A fitted model's guesses for materials that may not exist (not simulated directly).

With ML-r²SCAN, we obtain for MnMo3C4 (space group R-3m) a shear modulus of elasticity of 189 GPa. With ML-r²SCAN, we obtain for Cs5AuSn4 (space group R-3) a shear modulus of elasticity of 5.2 GPa. Calculations on Tb2MgZnAs2 (space group R-3) with ML-r²SCAN yield a shear modulus of elasticity of 45.8 GPa. With ML-r²SCAN, we obtain for Ti3PoO8 (space group P-4m2) a shear modulus of elasticity of 51 GPa.